Estimated by a model fitted to DFT

{"compound": "monoclinic ZrO2", "space_group": "P21/c", "system": "Mn_Zr-W_Zr pair", "method": "surrogate HSE06", "remark": "shallow levels aren't counted", "transition level for +1/0 relative to the VBM [eV]": 2.33}
{"compound": "4H-SiC", "system": "1NN complex of Sn occupying one Si site with substitutional Cl on the Si site", "method": "ML-predicted HSE06", "binding energy, neutral complex from neutral partners [eV]": 0.2}
{"compound": "w-AlN", "system": "Ag_Al-N_i complex", "method": "estimated HSE06", "complex binding energy, Ag_Al(0) + N_i(+2) → Ag_Al–N_i(+2) [eV]": 1.99}
{"compound": "rutile GeO2", "space_group": "P42/mnm", "system": "extra, interstitial H atom beside substitutional W on the Ge sublattice", "method": "ML-HSE06", "binding energy for W_Ge(0) + H_i(+1) → W_Ge–H_i(+1) [eV]": 0.33}
{"compound": "monoclinic HfO2", "system": "nearest-neighbour pair of one Be atom in place of a host Hf atom and the P-on-Hf substitution", "method": "ML-HSE06", "binding energy with the Fermi level at the host's own trapped hole's level [eV]": 0.82}
{"compound": "sapphire (Al2O3)", "system": "one S atom in place of a host O atom adjacent to P substituting for O", "method": "surrogate HSE06", "remark": "shallow levels aren't counted", "+1/0 level below the conduction band minimum [eV]": 4.65}
{"compound": "cubic Sc2O3", "system": "Sc vacancy beside a Ta atom occupying a Sc site", "method": "estimated HSE06", "defect-pair binding energy for Ta_Sc(+1) + v_Sc(-3) → Ta_Sc–v_Sc(-2) [eV]": 1.14}
{"compound": "quartz (SiO2)", "space_group": "P3221", "system": "one Al atom in place of a host Si atom directly beside Se occupying one O site", "method": "ML-estimated HSE06", "fixed-charge binding energy (q = +1) [eV]": 2.56}